Learned estimates of DFT results for possibly hypothetical materials (not simulated directly).

ML-r2SCAN gives orthorhombic ScCo2B4 (space group Immm, No. 71) a states at the Fermi level of 0.340 per eV per atom. ML-r2SCAN predicts that orthorhombic Li4Zr3Cu3Pt3Rh5 (space group Cmcm, No. 63) has a states at the Fermi level of 0.458 per eV per atom. ML-r2SCAN predicts that orthorhombic Mn4V11Ga5 (space group Pmn21, No. 31) has a states at the Fermi level of 0.672 per eV per atom. ML-r2SCAN predicts that rhombohedral BaCo12Ta6 (space group R-3m, No. 166) has a states at the Fermi level of 0.75 per eV per atom.